# Approximate values from a learned model for materials that may not exist (not first-principles results)

| formula | space group | case | functional | remark | result |
|---|---|---|---|---|---|
| NiPt2Ge | I4/mcm, no. 140 | - | ML-DFT-r2SCAN | - | Drude plasma energy ħΩ_p 1.81 eV |
| CrPd8 | I4/mmm | (110) surface | ML-DFT-r2SCAN | - | workfunction 4.93 eV |
| InGaP2 (001) contacted by ZrVSi | - | - | ML-r²SCAN with HSE06 band edges | this method failed a lab check | Schottky barrier Φn 0.73 eV |
| Sr7Cl12Br2 | P-6, no. 174 | - | ML-DFT-r2SCAN | - | clamped-ion dielectric permittivity ε(∞) 3.11 |